Estimates, from a fitted model

# ML-estimated static relative permittivity; ML-estimated volume modulus [GPa]; ML-estimated highest Γ-point phonon frequency [cm⁻¹]; ML-estimated thermal conductivity [W/(m K)]
Sr4Nb2O9: 16.0, 98, 798, 2.29
Ca0.09Sr0.91MnO3: 54, 139, 655, 2.90
MgVNO2 (Pnma): 9.8, 92, 990, 4.88
Sr5Ta2.2Nb1.8O15 (P-3m1): 36.1, 127, 899, 1.52
InFeNiO4: 12.7, 179, 681, 7.9
Pt3SiO8: 11.2, 257, 856, 22.2
Sr5Sb1.58P2.42O15: 11.8, 96, 1106, 1.42
K7Bi2B15PbS30: 10.8, 19.3, 937, 1.32
CsAl(SO4)2: 5.7, 30.7, 1271, 2.23
Sr2PtSi2O7: 8.1, 106, 1024, 2.69
TaYSnO6: 18.8, 172, 805, 4.56
ReH6RuN3O4: 5.7, 27.6, 2956, 2.51
HoRhO3: 14.4, 200, 645, 4.55
RbH2(NO3)3: 4.45, 15.9, 2358, 1.24
Ta2CdO6: 35.7, 183, 888, 3.71
BaTi0.34Mn0.66O3: 29.9, 121, 706, 1.95